Estimated by a model fitted to DFT

- orthorhombic YSi(010) deposited on cubic Pt(100): estimated r2SCAN+rVV10 work of separation 4.54 J/m²